crystal	space group	case	functional	migration barrier Em [eV]
cubic Ru3Ge	No. 223	migration of the Ru vacancy, path: the easiest	ML-r2SCAN on a learned potential's paths	1.48